Surrogate-model predictions

| Crystal | Symmetry | System | Method | Result |
|---|---|---|---|---|
| zinc-blende ZnS | - | substitutional Mg on the Zn sublattice paired with interstitial Mn | estimated HSE06 | binding energy (positive if they attract) (Mg_Zn(0) + Mn_i(0) → Mg_Zn–Mn_i(0)) 0.21 eV |
| zinc-blende CdTe | F-43m | Sb on Cd's site next to interstitial Cu | estimated HSE06 | Fermi-level-dependent binding energy at mid-gap -0.22 eV |
| diamond cubic Si | Fd-3m | one Fe atom in an interstitial position as a nearest neighbour of substitutional Pd on the Si site | estimated HSE06 | neutral-state association energy 0.98 eV |
| 4H-SiC | - | nearest-neighbor pair of an extra, interstitial oxygen atom and substitutional cobalt on the carbon sublattice | ML-predicted HSE06 | binding energy (positive if they attract) (Co_C(-1) + O_i(0) → Co_C–O_i(-1)) 1.05 eV |
| Hf0.5Zr0.5O2 in hafnia's polar orthorhombic form, with Hf and Zr in alternate (001) planes | - | Y occupying one Hf site adjacent to the Mn-on-Hf substitution | ML-HSE06 | binding energy for E_F pinned at the conduction band's bottom -0.41 eV |
| crystalline InGaZnO4, with Ga and Zn ordered in rows | - | Ca_In-F_O complex | ML-predicted HSE06 | reaction energy gain for Ca_In(0) + F_O(+1) → Ca_In–F_O(+1) 0.32 eV |
| hexagonal BN | - | Cd-on-B substitution with Na at an interstitial site as its nearest neighbour | ML-HSE06 | energy released by the reaction Cd_B(0) + Na_i(+1) → Cd_B–Na_i(+1) 0.99 eV |
| CuAu-I ordered InGaAs2 | P-4m2 | In monovacancy in the first coordination shell of an interstitial O atom, an ordered alloy | surrogate HSE06 | pair binding energy (v_In(-1) + O_i(0) → v_In–O_i(-1)) 0.95 eV |
| β-Ga2O3 | - | Mn on Ga's site next to Mo on Ga's site | estimated HSE06 | binding energy (positive if they attract) (Fermi level at mid-gap) 0.28 eV |
| α-Al2O3 | - | Ti on Al's site next to interstitial Fe | ML-estimated HSE06 | binding energy when E_F lies at the conduction band's bottom 0.81 eV |
| bulk 2H-MoS2 | - | C_S-K_Mo pair | ML-HSE06 | binding energy (positive if they attract) (C_S(0) + K_Mo(+1) → C_S–K_Mo(+1)) 1.86 eV |
| zinc-blende AlAs | - | C_Al-La_Al pair | ML-predicted HSE06 | energy released by the reaction C_Al(+1) + La_Al(0) → C_Al–La_Al(+1) 0.53 eV |
| alpha-Ge | - | nearest-neighbour configuration of a single O interstitial and N at an interstitial site | ML-estimated HSE06 | binding energy for N_i(-1) + O_i(0) → N_i–O_i(-1) 0.93 eV |
| ZB InP | - | As_In-S_P complex | ML-estimated HSE06 | binding energy (positive if they attract) (As_In(0) + S_P(+1) → As_In–S_P(+1)) 0.71 eV |
| zinc-blende GaAs | - | boron replacing a gallium atom paired with interstitial chromium | ML-predicted HSE06 | binding energy of the neutral pair 0.22 eV |
| wurtzite ZnO | P63mc | first-neighbour pair formed by the C-on-Zn substitution and Ga substituting for Zn | ML-estimated HSE06 | energy gain upon C_Zn(0) + Ga_Zn(+1) → C_Zn–Ga_Zn(+1) 0.28 eV |